{"formula": "BaF2(111) [Fm-3m]/Cu2CdSiTe4(001) [I-42m] stack, fit 2", "xc": "ML-r2SCAN+rVV10 with HSE06 band edges", "VBO (film − the substrate) [eV]": -4.90}
{"formula": "RbSmS2(10-11) [R-3m]/Ga2AsP(100) [P-4m2] [zincblende (110)] stack", "xc": "ML-r2SCAN+rVV10 with HSE06 band edges", "remark": "4f levels left out", "VBO (film − the substrate) [eV]": -1.25}
{"formula": "Pnma Cs2S(100) on F-43m InP(100)", "xc": "ML-r2SCAN+rVV10 with HSE06 band edges", "VBO (film − the substrate) [eV]": -0.45}
{"formula": "AlInP2(100) [P-4m2] [zincblende (110)]/Si(100) [Fd-3m] stack, fit 2", "xc": "ML-r2SCAN+rVV10 with HSE06 band edges", "VBO (film − the substrate) [eV]": -0.56}
{"formula": "SnO2(101) [P4_2/mnm]/CdP2(100) [Pna2_1] stack", "xc": "ML-r2SCAN+rVV10 with HSE06 band edges", "VBO (film − the substrate) [eV]": -2.30}
{"formula": "CaCO3(0001) [R-3c]/Sb2Se3(100) [Pnma] stack", "xc": "ML-r2SCAN+rVV10 with HSE06 band edges", "VBO (film − the substrate) [eV]": -1.67}
{"formula": "SrF2(111) [Fm-3m]/TiCoSb(110) [F-43m] stack", "xc": "ML-r2SCAN+rVV10 with HSE06 band edges", "VBO (film − the substrate) [eV]": -6.08}
{"formula": "P21 HfZrO4(001) [ferroelectric hafnia (100)] on P3221 SiO2(10-10), fit 3", "xc": "ML-r2SCAN+rVV10 with HSE06 band edges", "VBO (film − the substrate) [eV]": 0.97}
{"formula": "C(100) [Fd-3m]/La2Si2O7(001) [P2_1/c] stack", "xc": "ML-r2SCAN+rVV10 with HSE06 band edges", "VBO (film − the substrate) [eV]": 2.22}
{"formula": "I4/m CsAgO(110) on P42/nmc ZrO2(001), fit 2", "xc": "ML-r2SCAN+rVV10 with HSE06 band edges", "VBO (film − the substrate) [eV]": 3.17}
{"formula": "MgSc2S4(110) [Fd-3m]/LiCl(100) [Fm-3m] stack, fit 2", "xc": "ML-r2SCAN+rVV10 with HSE06 band edges", "VBO (film − the substrate) [eV]": 1.71}
{"formula": "CuI(110) [F-43m]/KLaO2(0001) [R-3m] stack", "xc": "ML-r2SCAN+rVV10 with HSE06 band edges", "VBO (film − the substrate) [eV]": -1.45}
{"formula": "LaAsTe(100) [Pnma]/ScN(100) [Fm-3m] stack", "xc": "ML-r2SCAN+rVV10 with HSE06 band edges", "VBO (film − the substrate) [eV]": 0.81}
{"formula": "CdS(10-10) [P6_3mc]/Al4C3(0001) [R-3m] stack", "xc": "ML-r2SCAN+rVV10 with HSE06 band edges", "VBO (film − the substrate) [eV]": -1.01}
{"formula": "CaCN2(01-12) [R-3m]/LaFeO3(100) [Pnma] stack", "xc": "ML-r2SCAN+rVV10 with HSE06 band edges", "VBO (film − the substrate) [eV]": 0.61}
{"formula": "Ar(100) [Fm-3m]/Hf2N2S(0001) [P-3m1] stack", "xc": "ML-r2SCAN+rVV10 with HSE06 band edges", "VBO (film − the substrate) [eV]": -5.24}